Estimates from a network trained on simulations for materials that may not exist (not calculations):

[ML-HSE06 with spin–orbit coupling] AlAs1−xSbx (x = 0.4375)–GaAs1−xSbx (x = 0.375) heterointerface, strained to InP (001) (remark: this method failed a lab check): electron barrier from the first layer into the second = -0.45 eV
[ML-HSE06 with spin–orbit coupling] InAs0.8125P0.1875/In0.9375Ga0.0625As0.875Sb0.125 on Al0.875Ga0.125Sb(001) (remark: this method failed a lab check): electron barrier from the first layer into the second = -0.08 eV
[ML-HSE06 with spin–orbit coupling] In0.125Ga0.875As0.1875Sb0.8125/InAs0.6875Sb0.3125 on GaSb(001) (remark: this method failed a lab check): electron barrier from the first layer into the second = -0.51 eV
[ML-HSE06 with spin–orbit coupling] MgS1−xSex (x = 0.8125)–InP heterointerface, strained to InP (001) (remark: this method failed a lab check): electron barrier from the first layer into the second = -0.81 eV
[ML-HSE06 with spin–orbit coupling] Si1−xGex (x = 0.21875)–Si1−xGex (x = 0.34375) heterointerface, strained to Si (001) (remark: this method failed a lab check): electron barrier from the first layer into the second = 0.05 eV
[ML-HSE06 with spin–orbit coupling] InxGa1−xSb (x = 0.3125)–In0.5Al0.375Ga0.125As0.75Sb0.25 heterointerface, strained to In0.125Al0.875Sb (001) (remark: this method failed a lab check): electron barrier from the first layer into the second = -0.21 eV
[ML-HSE06 with spin–orbit coupling] InAs–HgxCd1−xS (x = 0.1875) heterointerface, strained to AlSb (001) (remark: this method failed a lab check): electron barrier from the first layer into the second = 0.25 eV
[ML-HSE06 with spin–orbit coupling] In0.625Ga0.375As0.5625P0.4375/Al0.625Ga0.375As0.4375Sb0.5625 on InP(001) (remark: this method failed a lab check): electron barrier from the first layer into the second = 0.90 eV